Approximate values: calculated results with some random noise added.

For vacancy-assisted diffusion of substitutional Mg on Ru sites in hcp elemental ruthenium (#194), the impurity-vacancy binding energy (positive for attraction) expected from approximate r²SCAN is 0.34 eV.
Here the ΔE$_{seg}$ (bulk Si → interface) for O (interstitial) at the boundary between the Si$_{0.75}$Ge$_{0.25}$ layer and the underlying Si(110) (1.19 x 10^14 cm^-2) (remark: the alloy is an ordered stand-in) is given by approximate HSE06 as about -0.13 eV.
Turning to substitutional Sb on the As site at the In$_{0.25}$Ga$_{0.75}$As/GaAs(001) interface (1.56 x 10^14 cm^-2), the approximate HSE06 change in the band discontinuities ΔE$_{v}$ and ΔE$_{c}$ (In$_{0.25}$Ga$_{0.75}$As minus GaAs) amounts to about 0.0 eV.
Here the ΔSBH for electrons for a-Ti$_{0.50}$Si$_{0.50}$/Si interface model 5 with B_Si in plane 3 (site 1, 4 Si in the first shell) is given by approximate HSE06+SOC as about 0.52 eV.
The valence band step from AlWO$_{4}$ to PbS obtained with approximate r2SCAN+rVV10 with HSE06 band edges for the PbS (110) [Fm-3m]/AlWO$_{4}$ (20-1) [C2/m] interface is 2.0 eV.
Modelling SrCuAs (10-12) [P6$_{3}$/mmc] with a PaIr$_{3}$ (110) [Pm-3m] overlayer (remark: this method failed a lab check: work of separation) with approximate r2SCAN+rVV10, one finds that the work of separation per unit area is 3.10 J/m^2.
For the relative energy when substituting for Si in the first Si atomic layer (main interface site = 0) of Be_Si at the GaP/Si(001) heterointerface (1.69 x 10^14 cm^-2), approximate r²SCAN yields 0.00 eV.
The metastable (2-/3-) CTL below the CBM for a vacant La site in A-lanthanum(III) oxide, according to approximate HSE06, is 4.35 eV.
When the YSi/Si (110) contact (remark: this method failed its lab check) is treated with approximate r2SCAN with HSE06 band edges, the E$_{F}$ − E$_{v}$ at the interface is about 0.2 eV.
Based on approximate r²SCAN, the upper bound to the energy barrier for migration in three dimensions for Sb migration by the interstitial mechanism in La2O3 (P-3m1, hexagonal, charge -1) is estimated at 1.6 eV.
The approximate r²SCAN number for the segregation energy per defect of a Σ5(210) grain boundary in Ir with O in hole 2 and F for its roomy atom and B for its tight atom, in a 2-fold cell is about -1.36 eV.
